Estimates for ideal, clean interfaces

[ML-estimated r²SCAN+rVV10] trigonal SrZn2As2 (0001)/orthorhombic Si2N2O (110) interface: ideal work of separation = 1.3 J m⁻²
[ML-estimated r²SCAN+rVV10] Cmc21 SrBi2Ta2O9(100) on R-3m SmSI(0001): ideal work of separation = 0.3 J m⁻²